Surrogate-model predictions

Compound; Functional; Remark; Interfacial work of separation [J/m2]
cubic LaMg₂ (111) on top of trigonal La₂O₂S (0001); ML-r²SCAN+rVV10; this method failed a lab check: work of separation; 0.92
β-Mn-type Mo₃Al₂C (110) on top of orthorhombic Ca₃SiO (001); ML-r²SCAN+rVV10; this method failed a lab check: work of separation; 1.84
C15 MgCu₂ (100) on top of cubic BAs (110); ML-r²SCAN+rVV10; this method failed a lab check: work of separation; 2.19
film of La (111) on Ti-ended Ti₃AlC₂ (0001); ML-r²SCAN+rVV10; this method has passed no lab check, and failed one on pairs that react; 2.64